Predictions of a model fitted to DFT for possibly hypothetical materials (not simulated directly):

We ran an ML model of a dielectric-dependent hybrid + SOC on the β-Al₀.₇₅In₀.₅Ga₀.₇₅O₃/β-(Al₀.₇₅In₀.₂₅)₂O₃ heterojunction, coherently strained to (2̄01)-oriented β-Al₁.₂₅In₀.₂₅Ga₀.₅O₃ (remark: this method failed a lab check) and found that its valence band lineup (β-Al₀.₇₅In₀.₅Ga₀.₇₅O₃ measured from β-Al₁.₅In₀.₅O₃) is 0.36 eV.
When the KSbO₃/AgNbO₃ heterojunction, coherently strained to (001)-oriented AgNbO₃ is calculated with an ML model of a dielectric-dependent hybrid + SOC (remark: this method failed a lab check), the valence band lineup (KSbO₃ measured from AgNbO₃) is -1.17 eV.
We ran an ML model of a dielectric-dependent hybrid + SOC on Ca0.5Pb0.5Zr0.75Ti0.25O3/SrZr0.25Sn0.75O3 on Sr0.5Pb0.5Hf0.75Ge0.25O3(001) (remark: this method failed a lab check) and found that its valence band lineup (Ca₀.₅Pb₀.₅Zr₀.₇₅Ti₀.₂₅O₃ measured from SrZr₀.₂₅Sn₀.₇₅O₃) is 1.72 eV.
When β-Al1.25Ga0.75O3/β-Al0.75In0.25GaO3 on β-Al0.25In0.25Ga1.5O3(001) is calculated with an ML model of a dielectric-dependent hybrid + SOC (remark: this method failed a lab check), the valence band lineup (β-Al₁.₂₅Ga₀.₇₅O₃ measured from β-Al₀.₇₅In₀.₂₅GaO₃) is -0.14 eV.